GdNiC2 (space group Amm2)
functional: ML-DFT (r2SCAN)
B/G: 1.57

ZrMgAs2 (space group P4/nmm)
functional: ML-DFT (r2SCAN)
B/G: 1.79

Zr2CrIr5B2 (space group P4/mbm)
functional: ML-DFT (r2SCAN)
B/G: 2.18

LaScSe2 (space group R-3m)
functional: ML-DFT (r2SCAN)
B/G: 2.12

Al6Cu6Ni15Ag2Ru3 (space group R3m)
functional: ML-DFT (r2SCAN)
B/G: 2.40

NdScCo2Cu3Bi2O12 (space group Amm2)
functional: ML-DFT (r2SCAN)
B/G: 2.23

Sc3AsTe2 (space group Immm)
functional: ML-DFT (r2SCAN)
B/G: 1.68

HfRuMg (space group P-62m)
functional: ML-DFT (r2SCAN)
B/G: 3.00

Gd3Ni (space group Pnma)
functional: ML-DFT (r2SCAN)
B/G: 2.47

Ni3Pd (space group P63/mmc)
functional: ML-DFT (r2SCAN)
B/G: 2.81

Zr3VZn8 (space group R3m)
functional: ML-DFT (r2SCAN)
B/G: 1.57

RhAuSi4 (space group P4/mmm)
functional: ML-DFT (r2SCAN)
B/G: 5.92

NaCuHgSnS4 (space group I-4)
functional: ML-DFT (r2SCAN)
B/G: 3.21

Ta2Cr3C2 (space group I4/mmm)
functional: ML-DFT (r2SCAN)
B/G: 1.46

TiCrMnRh (space group P4mm)
functional: ML-DFT (r2SCAN)
B/G: 1.76

ZnIn2Pt2 (space group P63/mmc)
functional: ML-DFT (r2SCAN)
B/G: 3.34

Ba5Ga2Bi5 (space group C2/m)
functional: ML-r2SCAN+rVV10
B/G: 2.14

RuNi3Ga4 (space group P4/mmm)
functional: ML-DFT (r2SCAN)
B/G: 2.76

Ni2NbPb (space group Fm-3m)
functional: ML-DFT (r2SCAN)
B/G: 4.36

La2CuPS5 (space group Cmc21)
functional: ML-DFT (r2SCAN)
B/G: 2.27

YHg6Ga6 (space group Immm)
functional: ML-DFT (r2SCAN)
B/G: 5.06

Ba4NbSiNi6Au4 (space group R3m)
functional: ML-DFT (r2SCAN)
B/G: 2.86

LaYHfZrO7 (space group P-1)
functional: ML-DFT (r2SCAN)
B/G: 2.00

Sr3ZnHgN4O7 (space group P21/m)
functional: ML-DFT (r2SCAN)
B/G: 2.54